# Surrogate-model predictions for materials that may not exist

* La3Mg2In9Ge2Au8 (space group P4/mbm): ML-r2SCAN imaginary part of the interband dielectric function at 1.5 eV 26
* Mg$_2$CuSi (space group P4/mmm): ML-r2SCAN ρ$_0$ × λ 9 ×10⁻¹⁶ Ω m²
* Yb(SbO$_3$)$_3$ (space group P2$_1$/c): ML-r²SCAN shifted to the HSE06 gap direct absorption onset at α = 1 μm⁻¹ 3.9 eV
* Mg$_2$Ge$_2$As$_3$P (space group C2): ML-r²SCAN+rVV10 ω$_{LO}$,max at Γ 378 1/cm
* Mn$_6$NbMoO$_{14}$ (space group P31c): ML-HSE06 maximum local magnetic moment 3.8 μB
* Cd3BeS4 (space group I-42m), at 300 K: ML-r2SCAN isochoric volumetric heat capacity 1.7 MJ/(m³ K)
* TiFeB$_2$ (space group Pnma): ML-r2SCAN magnetization 0.13 T
* Na$_4$BeAlTi$_4$O$_{12}$Cl (space group I-4), at T = 300 K: ML-r2SCAN 100 × τ$_{4ph}$⁻¹/τ$_{total}$⁻¹ for heat-carrying modes 16
* Ag2HfSe3 (space group Cmce): ML-r2SCAN m*$_{DOS}$ (electrons) 1.7 m₀
* Se$_{14}$H$_{18}$I$_2$N$_2$O$_2$ (space group P-1): ML-r²SCAN+rVV10 shifted to the HSE06 gap Abbe coefficient 6.0
* NiVAsO$_6$ (space group P-31c): ML-r2SCAN energy distance from the lowest conduction band to the next 0.0 eV
* Sc$_2$MoO$_6$ (space group P4$_2$/mnm): ML-r2SCAN optical refractive index 2.4